# ML estimates for possibly hypothetical materials (not calculations)

Within ML-r²SCAN+rVV10, the Sn (100)/fluorite-type ThO2 (111) interface (remark: this method failed a lab check) is found to have a work of separation W_sep of 0.55 J/m2. the Pb (111)/rock salt-type TiC (001) interface was studied in ML-r²SCAN+rVV10 (remark: this method failed a lab check), where its work of separation W_sep equals 1.10 J/m2. Pt(001) on C-ended Ti3AlC(001) (antiperovskite structure) was studied in ML-r²SCAN+rVV10 (remark: this method failed a lab check), where its work of separation W_sep equals 5.08 J/m2. Bi(0001) on CaCO3(10−14) (calcite structure) was studied in ML-r²SCAN+rVV10 (remark: this method failed a lab check), where its work of separation W_sep equals 0.26 J/m2. Ga(010) on Bi2O3(−101) (bismite structure) was studied in ML-r²SCAN+rVV10 (remark: this method failed a lab check), where its work of separation W_sep equals 0.75 J/m2. the W (110)/monazite-type LaPO4 (010) interface was studied in ML-r²SCAN+rVV10 (remark: this method failed a lab check), where its work of separation W_sep equals 0.87 J/m2. Within ML-r²SCAN+rVV10, the Fe (110)/rock salt-type KBr (001) interface (remark: this method failed a lab check) is found to have a work of separation W_sep of 0.50 J/m2. Fe(110) on Li-ended LiAlO2(101) (γ-LiAlO2 structure) was studied in ML-r²SCAN+rVV10 (remark: this method failed a lab check), where its work of separation W_sep equals 0.97 J/m2. V(110) on SiC(110) (zinc blende structure) was studied in ML-r²SCAN+rVV10 (remark: this method failed a lab check), where its work of separation W_sep equals 4.57 J/m2. Ce(001) on TiSi(001) (FeB structure) was studied in ML-r²SCAN+rVV10 (remark: this method failed a lab check), where its work of separation W_sep equals 2.70 J/m2. the Al (001)/ilmenite-type MgTiO3 (10−14) interface was studied in ML-r²SCAN+rVV10 (remark: this method failed a lab check), where its work of separation W_sep equals 1.00 J/m2. the Mo (110)/rutile-type IrO2 (101) interface was studied in ML-r²SCAN+rVV10 (remark: this method failed a lab check), where its work of separation W_sep equals 4.57 J/m2. Mo(110) on NiSi2(110) (fluorite structure) was studied in ML-r²SCAN+rVV10 (remark: this method failed a lab check), where its work of separation W_sep equals 4.24 J/m2. Within ML-r²SCAN+rVV10, Co(0001) on PtSi(210) (MnP structure) (remark: this method failed a lab check) is found to have a work of separation W_sep of 3.16 J/m2. the Tl (0001)/rutile-type SnO2 (100) interface was studied in ML-r²SCAN+rVV10 (remark: this method failed a lab check), where its work of separation W_sep equals 0.78 J/m2. Within ML-r²SCAN+rVV10, the Al (111)/molybdenum disilicide-type WSi2 (101) interface (remark: this method failed a lab check) is found to have a work of separation W_sep of 2.41 J/m2. the Cd (0001)/thortveitite-type Sc2Si2O7 (110) interface was studied in ML-r²SCAN+rVV10 (remark: this method failed a lab check), where its work of separation W_sep equals 0.43 J/m2. Within ML-r²SCAN+rVV10, the Bi (0001)/ζ-Fe2N-type W2C (101) interface (remark: this method failed a lab check) is found to have a work of separation W_sep of 1.67 J/m2. Within ML-r²SCAN+rVV10, the Tl (0001)/TiAl-terminated antiperovskite-type Ti3AlC (001) interface (remark: this method failed a lab check) is found to have a work of separation W_sep of 1.49 J/m2. the Bi (0001)/olivine-type Mg2SiO4 (100) interface was studied in ML-r²SCAN+rVV10 (remark: this method failed a lab check), where its work of separation W_sep equals 0.39 J/m2. Within ML-r²SCAN+rVV10, Sc(0001) on TiSi-ended Ti5Si3(10−11) (Mn5Si3 structure) (remark: this method failed a lab check) is found to have a work of separation W_sep of 3.22 J/m2. the Ir (001)/orthorhombic perovskite-type LaGaO3 (010) interface was studied in ML-r²SCAN+rVV10 (remark: this method failed a lab check), where its work of separation W_sep equals 2.47 J/m2. Cu(001) on B-ended ReB2(0001) (rhenium diboride structure) was studied in ML-r²SCAN+rVV10 (remark: this method failed a lab check), where its work of separation W_sep equals 2.84 J/m2. the CuAu (101)/rock salt-type NbC (110) interface was studied in ML-r²SCAN+rVV10 (remark: this method failed a lab check), where its work of separation W_sep equals 3.00 J/m2.